hexagonal CuSe (P6_3/mmc, no. 194); ML-r2SCAN; imaginary part of the interband dielectric function at 3 eV: 4.08
ZnRu6P4 (P-6m2); ML-r2SCAN; imaginary part of the interband dielectric function at 3 eV: 16.3
tetragonal Y2PdAu4Al3 (P-4m2, no. 115); ML-r2SCAN; imaginary part of the interband dielectric function at 3 eV: 7.31
IrRh2Sn4 (P-1); ML-r2SCAN; imaginary part of the interband dielectric function at 3 eV: 13.3
rhombohedral Zr4SnS8 (R-3m, no. 166); ML-r2SCAN; imaginary part of the interband dielectric function at 3 eV: 7.8
hexagonal Ti4InSiAs2 (P-6m2, no. 187); ML-r2SCAN; imaginary part of the interband dielectric function at 3 eV: 14.0
trigonal SrVGa5Co (P-3m1, no. 164); ML-r2SCAN; imaginary part of the interband dielectric function at 3 eV: 17.9
orthorhombic Hf2Rh5Pt (Amm2, no. 38); ML-r2SCAN; imaginary part of the interband dielectric function at 3 eV: 23.5
orthorhombic VMnAlPt (Pmmm, no. 47); ML-r2SCAN; imaginary part of the interband dielectric function at 3 eV: 15.9
monoclinic BaZr2Si2 (P2_1/m, no. 11); ML-r2SCAN; imaginary part of the interband dielectric function at 3 eV: 13.3
La2PtTe (Cmcm); ML-r²SCAN+rVV10; imaginary part of the interband dielectric function at 3 eV: 9.0
Sc4Cu2AgSi (R-3m); ML-r2SCAN; imaginary part of the interband dielectric function at 3 eV: 9.6